Estimates, from a fitted model

For each compound: ML-estimated bulk modulus [gigapascals]; ML-estimated hardness [GPa]
germanous oxide (GeO) = 40, 3.52
Sc0.78Zr0.22F3.5 = 72, 3.73
Si2Sn = 74, 6.5
AlGdRh2Y = 100, 4.48
O6SiSnSr2 (Fm-3m) = 190, 13.3
InSnZr2 = 100, 3.68
C2Ge2Tb = 110, 5.5
KZnCl3 = 17, 0.59
H3.05Sc0.5Sn0.95 = 22, 1.84
CoMoN2 = 280, 12.8
Ta0.8W0.2 = 220, 3.23
Ru2S = 200, 5.7
CeTe2Tl = 31, 1.26
NbSb3 = 90, 4.58
Ti5Mn6O16 = 170, 6.4
Co2Cr3O12 = 47, 5.7